Throughout this document, values are a machine-learned model's estimates of what the named functional would produce, not calculations or measurements. Some random noise has been added.

Using surrogate HSE06, we find that the complex binding energy (sum of the two neutral formation energies minus that of the neutral pair) for Bi substituting for O with the O monovacancy as its nearest neighbour in α-Al2O3 is about 4.6 eV.
Here the defect binding energy (pair and separate parts all uncharged, positive means bound) for the first-neighbour pair formed by interstitial Ti and one Ta atom in place of a host Zn atom in ZnTe is given by surrogate HSE06 as 1.68 eV.
At the surrogate HSE06 level, the neutral-state binding energy for a complex of a single Mo interstitial and N on the O sublattice at nearest-neighbour separation in Sc2O3 is 4.1 eV.
The short answer is that the surrogate HSE06 neutral-state binding energy for a complex of a single Pt atom replacing Ga and H substituting for P at nearest-neighbour separation in zinc-blende GaP is about 2.0 eV.
Applied to a single P atom replacing W and the S vacancy side by side in bulk 2H-WS2, surrogate HSE06 gives the association energy (energy released on pairing, with all species neutral) as 1.6 eV.
If surrogate HSE06 is used for the 1NN complex of Mn at an interstitial site with C substituting for O in HfO2 (P21/c), the resulting neutral binding energy (referenced to the two isolated neutral defects, positive if pairing is favoured) is about 5.7 eV.
We consider the nearest-neighbour configuration of Sb at a site normally held by O and an extra B atom between lattice sites in Ga2O3 (C2/m), for which the surrogate HSE06 defect-pair binding energy (all species neutral, positive for attraction) is about 0.3 eV.
[surrogate HSE06] The neutral complex binding energy for the Ta interstitial as a nearest neighbour of an extra vanadium atom between lattice sites in bulk 2H-WS2 is 1.21 eV.
In surrogate HSE06, the pair binding energy (energy of the isolated neutral defects minus that of the neutral pair) associated with the 1NN complex of H at a site normally held by O with substitutional Ag on the Zr site in ZrSiO4 is 2.7 eV.
[surrogate HSE06] The binding energy (neutral pair relative to its separate neutral parts, positive if bound) for the nearest-neighbour configuration of the Ag_Zr substitutional defect and a single Ag atom replacing Zr in ZrO2 (P21/c) is 0.6 eV.
In the surrogate HSE06 description of one Pt atom in an interstitial position as a nearest neighbour of the O vacancy in β-Ga2O3, the defect-pair binding energy (all species neutral, positive for attraction) is 3.5 eV.
For a defect pair in BN (F-43m) with a vacancy on the N sublattice next to Sr occupying one B site (remark: all defects neutral), the pairwise binding energy at the surrogate HSE06 level of theory is 9.68 eV.
The surrogate HSE06 number for the complex binding energy (sum of the two neutral formation energies minus that of the neutral pair) of the S monovacancy in the first coordination shell of Cu occupying one Mo site in monolayer MoS2 is 2.75 eV.
The surrogate HSE06 prediction for the defect-pair binding energy (all species neutral, positive for attraction) of a vacancy left by a missing O atom directly beside a single Y atom replacing In in In2O3 (Ia-3) is about 0.4 eV.
